Q: What does ML-r2SCAN+rVV10 give for HoSeI (Pmmn)?
A: The shear modulus G is 15.5 GPa.

Q: What does ML-r2SCAN give for BaGe(AsO4)2 (C2/m)?
A: The shear modulus G is 45.1 GPa.